Properties predicted by machine learning for possibly hypothetical materials (not calculations)

AgNbO3/LaScO3, strained to SrTiO3 (001) was studied in an ML model of a dielectric-dependent hybrid + SOC (remark: this method failed a lab check), where its valence band discontinuity ΔEv (positive if higher in AgNbO3) equals 0.85 eV.
AgNbO3/KTaO3, strained to NdGaO3 (001) was studied in an ML model of a dielectric-dependent hybrid + SOC (remark: this method failed a lab check), where its valence band discontinuity ΔEv (positive if higher in AgNbO3) equals 1.17 eV.
SrSnO3/Sr0.5Pb0.5Zr0.5Hf0.5O3, strained to KTaO3 (001) was studied in an ML model of a dielectric-dependent hybrid + SOC (remark: this method failed a lab check), where its valence band discontinuity ΔEv (positive if higher in SrSnO3) equals -1.52 eV.
β-Al1.5Ga0.5O3/β-Al1.25Ga0.75O3 on β-Ga2O3(001) was studied in an ML model of a dielectric-dependent hybrid + SOC (remark: this method failed a lab check), where its valence band discontinuity ΔEv (positive if higher in β-Al1.5Ga0.5O3) equals -0.08 eV.
Within an ML model of a dielectric-dependent hybrid + SOC, BaGe0.5Sn0.5O3/LaScO3, strained to Ba0.5Pb0.5TiO3 (001) (remark: this method failed a lab check) is found to have a valence band discontinuity ΔEv (positive if higher in BaSn0.5Ge0.5O3) of -0.35 eV.
Within an ML model of a dielectric-dependent hybrid + SOC, KTaO3/AgTaO3, strained to K0.5Ag0.5TaO3 (001) (remark: this method failed a lab check) is found to have a valence band discontinuity ΔEv (positive if higher in KTaO3) of -0.67 eV.
Within an ML model of a dielectric-dependent hybrid + SOC, Ca0.5Sr0.5TiO3/KNb0.5Ta0.5O3, strained to Ba0.5Sr0.5Hf0.25Sn0.75O3 (001) (remark: this method failed a lab check) is found to have a valence band discontinuity ΔEv (positive if higher in Sr0.5Ca0.5TiO3) of 0.17 eV.
Sr0.5Ca0.5Zr0.5Ti0.5O3/KTaO3 on NaNbO3(001) was studied in an ML model of a dielectric-dependent hybrid + SOC (remark: this method failed a lab check), where its valence band discontinuity ΔEv (positive if higher in Sr0.5Ca0.5Zr0.5Ti0.5O3) equals 0.08 eV.
Within an ML model of a dielectric-dependent hybrid + SOC, NaNbO3/SrSn0.5Ti0.5O3 on BaTiO3(001) (remark: this method failed a lab check) is found to have a valence band discontinuity ΔEv (positive if higher in NaNbO3) of 0.39 eV.
Within an ML model of a dielectric-dependent hybrid + SOC, LaAl0.5In0.5O3/CaZr0.75Ti0.25O3 on LaGaO3(001) (remark: this method failed a lab check) is found to have a valence band discontinuity ΔEv (positive if higher in LaAl0.5In0.5O3) of 0.18 eV.
PbSnO3/Ca0.5Sr0.5SnO3, strained to Y0.5Bi0.5Al0.5Lu0.5O3 (001) was studied in an ML model of a dielectric-dependent hybrid + SOC (remark: this method failed a lab check), where its valence band discontinuity ΔEv (positive if higher in PbSnO3) equals 1.34 eV.
Within an ML model of a dielectric-dependent hybrid + SOC, Sr0.5Pb0.5Sn0.75Ti0.25O3/PbSnO3 on Ba0.5Sr0.5Zr0.75Hf0.25O3(001) (remark: this method failed a lab check) is found to have a valence band discontinuity ΔEv (positive if higher in Sr0.5Pb0.5Sn0.75Ti0.25O3) of 0.04 eV.
Within an ML model of a dielectric-dependent hybrid + SOC, PbZrO3/Sr0.5Ca0.5Sn0.25Ti0.75O3, strained to SrTiO3 (001) (remark: this method failed a lab check) is found to have a valence band discontinuity ΔEv (positive if higher in PbZrO3) of 1.08 eV.
Within an ML model of a dielectric-dependent hybrid + SOC, KNbO3/YInO3, strained to BaTiO3 (001) (remark: this method failed a lab check) is found to have a valence band discontinuity ΔEv (positive if higher in KNbO3) of 0.02 eV.
Ba0.5Pb0.5Zr0.25Hf0.75O3/BiSc0.75Al0.25O3, strained to SrHfO3 (001) was studied in an ML model of a dielectric-dependent hybrid + SOC (remark: this method failed a lab check), where its valence band discontinuity ΔEv (positive if higher in Ba0.5Pb0.5Zr0.25Hf0.75O3) equals -0.24 eV.
Within an ML model of a dielectric-dependent hybrid + SOC, LaLu0.75Al0.25O3/LaScO3, strained to CaTi0.75Ge0.25O3 (001) (remark: this method failed a lab check) is found to have a valence band discontinuity ΔEv (positive if higher in LaAl0.25Lu0.75O3) of 0.48 eV.
K0.5Ag0.5NbO3/NaSbO3 on LaAl0.75Ga0.25O3(001) was studied in an ML model of a dielectric-dependent hybrid + SOC (remark: this method failed a lab check), where its valence band discontinuity ΔEv (positive if higher in K0.5Ag0.5NbO3) equals 1.70 eV.
Pb0.5Ca0.5ZrO3/Pb0.5Ba0.5SnO3, strained to SrSnO3 (001) was studied in an ML model of a dielectric-dependent hybrid + SOC (remark: this method failed a lab check), where its valence band discontinuity ΔEv (positive if higher in Ca0.5Pb0.5ZrO3) equals 1.06 eV.
Within an ML model of a dielectric-dependent hybrid + SOC, La0.5Y0.5Al0.75In0.25O3/NaSbO3 on NaNbO3(001) (remark: this method failed a lab check) is found to have a valence band discontinuity ΔEv (positive if higher in La0.5Y0.5Al0.75In0.25O3) of 0.65 eV.
Within an ML model of a dielectric-dependent hybrid + SOC, Ba0.5Sr0.5Hf0.25Sn0.75O3/SrTiO3, strained to GdScO3 (001) (remark: this method failed a lab check) is found to have a valence band discontinuity ΔEv (positive if higher in Ba0.5Sr0.5Hf0.25Sn0.75O3) of -0.93 eV.
Y0.5Bi0.5Ga0.25Lu0.75O3/CaSnO3, strained to SrSnO3 (001) was studied in an ML model of a dielectric-dependent hybrid + SOC (remark: this method failed a lab check), where its valence band discontinuity ΔEv (positive if higher in Y0.5Bi0.5Ga0.25Lu0.75O3) equals 1.79 eV.
AgTa0.25Nb0.75O3/Ba0.5Ca0.5Sn0.25Ge0.75O3 on La0.5Bi0.5LuO3(001) was studied in an ML model of a dielectric-dependent hybrid + SOC (remark: this method failed a lab check), where its valence band discontinuity ΔEv (positive if higher in AgTa0.25Nb0.75O3) equals 0.66 eV.
Na0.5K0.5TaO3/Na0.5K0.5SbO3, strained to PbHfO3 (001) was studied in an ML model of a dielectric-dependent hybrid + SOC (remark: this method failed a lab check), where its valence band discontinuity ΔEv (positive if higher in K0.5Na0.5TaO3) equals 0.29 eV.
NaSbO3/Y0.5La0.5ScO3, strained to SmScO3 (001) was studied in an ML model of a dielectric-dependent hybrid + SOC (remark: this method failed a lab check), where its valence band discontinuity ΔEv (positive if higher in NaSbO3) equals -0.64 eV.
Within an ML model of a dielectric-dependent hybrid + SOC, LaScO3/PbTi0.5Hf0.5O3, strained to SrSnO3 (001) (remark: this method failed a lab check) is found to have a valence band discontinuity ΔEv (positive if higher in LaScO3) of -0.95 eV.
PbTi0.5Zr0.5O3/Sr0.5Ba0.5ZrO3, strained to PbSnO3 (001) was studied in an ML model of a dielectric-dependent hybrid + SOC (remark: this method failed a lab check), where its valence band discontinuity ΔEv (positive if higher in PbZr0.5Ti0.5O3) equals 1.31 eV.
Bi0.5La0.5ScO3/Pb0.5Ba0.5HfO3, strained to SrTiO3 (001) was studied in an ML model of a dielectric-dependent hybrid + SOC (remark: this method failed a lab check), where its valence band discontinuity ΔEv (positive if higher in La0.5Bi0.5ScO3) equals 0.43 eV.
Within an ML model of a dielectric-dependent hybrid + SOC, Sr0.5Pb0.5Zr0.5Sn0.5O3/KSb0.25Ta0.75O3, strained to KTaO3 (001) (remark: this method failed a lab check) is found to have a valence band discontinuity ΔEv (positive if higher in Sr0.5Pb0.5Zr0.5Sn0.5O3) of 1.04 eV.
Within an ML model of a dielectric-dependent hybrid + SOC, CaSnO3/CaZr0.5Ge0.5O3 on KSbO3(001) (remark: this method failed a lab check) is found to have a valence band discontinuity ΔEv (positive if higher in CaSnO3) of -0.32 eV.
Within an ML model of a dielectric-dependent hybrid + SOC, K0.5Na0.5TaO3/Ca0.5Pb0.5HfO3 on SrHf0.5Ge0.5O3(001) (remark: this method failed a lab check) is found to have a valence band discontinuity ΔEv (positive if higher in K0.5Na0.5TaO3) of -1.22 eV.
β-Al0.5In0.25Ga1.25O3/β-Ga1.5Al0.5O3, strained to β-In0.5Ga1.5O3 (001) was studied in an ML model of a dielectric-dependent hybrid + SOC (remark: this method failed a lab check), where its valence band discontinuity ΔEv (positive if higher in β-Al0.5In0.25Ga1.25O3) equals 0.02 eV.
SrSnO3/NaSb0.5Ta0.5O3, strained to KTaO3 (001) was studied in an ML model of a dielectric-dependent hybrid + SOC (remark: this method failed a lab check), where its valence band discontinuity ΔEv (positive if higher in SrSnO3) equals -0.15 eV.